Estimated by a model fitted to DFT

ML-estimated HSE06 run on zinc-blende ZnS, Cl on S's site next to Cl on S's site finished: defect-pair binding energy for Cl_S(+1) + Cl_S(+1) + 2 e⁻ → Cl_S–Cl_S(0) = 0 eV
ML-estimated HSE06 hybrid DFT run on α-Al2O3 (R-3c, No. 167), As substituting for Al next to a vanadium interstitial defect (remark: shallow levels aren't counted) finished: trap level E_t − E_v (−2/−1) = 6.86 eV
ML-predicted HSE06 run on In0.5Ga0.5As, with In and Ga in alternate (001) planes (the real alloy is mostly random), Mg on In's site next to Nb on Ga's site finished: binding energy in the neutral charge state = 0.58 eV
surrogate HSE06 run on 4H-SiC (P63mc), Au on Si's site next to Ti on Si's site finished: energy lowering upon pairing, Au_Si(-1) + Ti_Si(0) → Au_Si–Ti_Si(-1) = 0.3 eV